Crystal & Symmetry & Case & Theory & Remark & Defect formation enthalpy at mid-gap E_F under the growth conditions most favourable to the defect [eV] \\
\hline
Mg2ZnS3 & Cc & Si on the S site (SiS) & an ML model of the study of a defect (r2SCAN, against HSE06's band edges) & further charges may be stable & 3.57 \\